Estimated by a model fitted to DFT

formula  method  remark  work per unit area to separate the interface into two free surfaces [J/m²]
Hf(0001)/Hf5Al3N(10-10) stack  ML-predicted r2SCAN+rVV10  -  3.6
Pnma Ir3Si4(100) on P-62m CaP(10-10)  ML-predicted r2SCAN+rVV10  this method failed a lab check: work of separation  2
CuInS2(110)/PbTe(110) stack  ML-predicted r2SCAN+rVV10  -  0.5
C2/c ZnSiO3(110) on I4/mmm Sm2O2Te(103)  ML-predicted r2SCAN+rVV10  -  1.1
Fm-3m KCl(110) on F-43m CuI(110)  ML-predicted r2SCAN+rVV10  -  0.5
Pm-3m LuPd(100) on I41/a BaWO4(112)  ML-predicted r2SCAN+rVV10  this method failed a lab check: work of separation  1.4
P6222 NbGe2(10-10) on F-43m AlAs(110)  ML-predicted r2SCAN+rVV10  this method failed a lab check: work of separation  1.4
Fm-3m VH2(110) on R-3m RbTbSe2(0001)  ML-predicted r2SCAN+rVV10  this method failed a lab check: work of separation  0.3
YNi2(110)/TiSe(10-10) stack  ML-predicted r2SCAN+rVV10  -  2.2
Ag(100)/WS2(0001) stack  ML-predicted r2SCAN+rVV10  this method failed a lab check: work of separation  0.8
LaOF(100)/MgH2(110) stack  ML-predicted r2SCAN+rVV10  -  0.7
ScSe(100)/ErMg(111) stack  ML-predicted r2SCAN+rVV10  -  1.5
Cu(110)/InF3(0001) stack  ML-predicted r2SCAN+rVV10  this method failed a lab check: work of separation  0.9
Pm-3m TiRu(111) on F-43m GaN(110)  ML-predicted r2SCAN+rVV10  this method failed a lab check: work of separation  3
KBr(110)/OsSi(110) stack  ML-predicted r2SCAN+rVV10  -  0.7
Mo(100)/Ag3Sn(001) stack  ML-predicted r2SCAN+rVV10  -  3.2
FeAl6(001)/SrTa2O6(101) stack  ML-predicted r2SCAN+rVV10  this method failed a lab check: work of separation  1.1
Ta3Al2C(100)/TaNi2(112) stack  ML-predicted r2SCAN+rVV10  -  5.2
Mo5Si3(110)/fcc Co(100) stack  ML-predicted r2SCAN+rVV10  -  4.7
Ti3AlC(100)/BaMoO3(100) stack  ML-predicted r2SCAN+rVV10  -  4.8
Pd(100)/Mg2PN3(100) stack  ML-predicted r2SCAN+rVV10  this method failed a lab check: work of separation  1.7
W2B(211)/CoGe(001) stack  ML-predicted r2SCAN+rVV10  -  4.6
Ti2AlN(0001)/SrSe(100) stack  ML-predicted r2SCAN+rVV10  this method failed a lab check: work of separation  1.3
PbF2(111)/GaAs(111)B stack  ML-predicted r2SCAN+rVV10  -  0.5